Estimates for ideal, clean interfaces

Crystal	Theory	Remark	Work of separation [J/m²]
Pbcn CaNb2O6(010) on Ima2 Ca2Ga2O5(010)	surrogate r²SCAN+rVV10	-	1.86
bcc Nb(110)/α-MoGe2(100)	surrogate r²SCAN+rVV10	-	3.91
orthorhombic NiSi(001)/rhombohedral CsICl2(01-12)	surrogate r²SCAN+rVV10	this method failed a lab check: work of separation	1.1
interface between CoAl(110) and TaB(111)	surrogate r²SCAN+rVV10	this method has passed no lab check, and failed one on pairs that react	4.17
fcc Au(110)/orthorhombic AgCuS(110)	surrogate r²SCAN+rVV10	this method failed a lab check: work of separation	1.5
marcasite-type NiSb2(010)/monoclinic As2Te3(100)	surrogate r²SCAN+rVV10	this method failed a lab check: work of separation	0.66
Ama2 Sr2SnS4(100) on Fm-3m RbH(110)	surrogate r²SCAN+rVV10	-	0.65
Heusler Co2MnGe(100)/monoclinic TiO(20-1)	surrogate r²SCAN+rVV10	-	3.94
NiAs-type RhTe(10-11)/orthorhombic Ca2Si(001)	surrogate r²SCAN+rVV10	this method failed a lab check: work of separation	1.82
interface between CuPd(110) and SrO(001)	surrogate r²SCAN+rVV10	this method failed a lab check: a work of adhesion's change between two substrates	1.12
interface between CuAu(101) and N-terminated Ta2N(11−21)	surrogate r²SCAN+rVV10	this method has passed no lab check, and failed one on pairs that react	1.98
interface between Cu3Au(111) and Ca-terminated CaTiO3(010)	surrogate r²SCAN+rVV10	this method failed a lab check: a work of adhesion's change between two substrates	0.97
B2 TbMg(110)/tetragonal La2Pd2O5(110)	surrogate r²SCAN+rVV10	this method failed a lab check: work of separation	3.17
Fm-3m Ni(100) on Pnma NiGe(001)	surrogate r²SCAN+rVV10	-	3.77
fcc Ag(110)/C15 ScNi2(111)	surrogate r²SCAN+rVV10	-	2.83
rhombohedral NiS(02-21)/cubic LaSb(100)	surrogate r²SCAN+rVV10	-	1.34